Estimates, from a fitted model

# ML-estimated band gap [eV]; ML-estimated optical dielectric constant; ML-estimated bulk modulus [GPa]; ML-estimated melting point [K]
cesium neodymium cadmium selenide (CsNdCdSe3) | 2.49 5.3 24 1390
BiCs(MoO4)2 | 2.99 4.14 35 1107
gadolinium thallium oxide (GdTlO2) (space group R-3m) | 2.77 5.7 80 1704
lanthanum yttrium hydride (La0.9Y0.1H3) | 2.02 8.6 68 1294
potassium magnesium gallium telluride (KMg4Ga5Te12) | 1.64 6.9 25 1024
cesium cadmium arsenide (Cs4CdAs2) | 1.21 5.4 14 872
Cu6Se14Sn3Sr3Ti | 1.32 7.9 42 1081
indium tin gallium nitride (In0.95Sn0.05Ga3N4) (space group P63mc) | 2.41 5.4 170 1965